Machine-learning estimates, not calculations

| Crystal | Functional | Interface separation energy [J/m^2] |
|---|---|---|
| Ti2Se (100) on Ti2O (0001) | ML-estimated r2SCAN+rVV10 | 3.57 |